# Neural-network predictions for real and hypothetical materials

* La3CSb (Pm-3m): ML-r2SCAN phonon-limited resistivity at 300 K 67 μΩ cm
* Cd(0001) on Si3N4(10−10) (β-silicon nitride structure): ML-r2SCAN+rVV10 (remark: this method failed a lab check) work of separation 1.28 J/m²